Surrogate-model predictions for possibly hypothetical materials (not first-principles results).

ML-r2SCAN+rVV10 predicts that the tetragonal SnF4(001)/zinc-blende ZnTe(110) interface (remark: this method failed a lab check) has a work of separation of 0.20 J/m².